## Sc<sub>4</sub>GeAs<sub>2</sub>S (space group P2/m, #10)
ML-r2SCAN meta-GGA results
mean imaginary part of the interband dielectric function from 800 to 2500 nm: 15.1

## Ta<sub>2</sub>FeNiRh<sub>2</sub>Zn<sub>2</sub> (space group P-4m2, #115)
ML-r2SCAN meta-GGA results
mean imaginary part of the interband dielectric function from 800 to 2500 nm: 33.6

## V2Ru3Cu (space group P4/mmm)
ML-r2SCAN meta-GGA results
mean imaginary part of the interband dielectric function from 800 to 2500 nm: 47.9

## Y<sub>4</sub>Al<sub>5</sub>MoSN<sub>6</sub> (space group P1, #1)
ML-r2SCAN meta-GGA results
mean imaginary part of the interband dielectric function from 800 to 2500 nm: 14.5